Machine-learning estimates, not calculations

Task: estimate the ML-estimated r2SCAN+rVV10 result for Pm-3m LaZn(100) on Fm-3m Ir(110).
Answer: work of separation 4.75 J/m²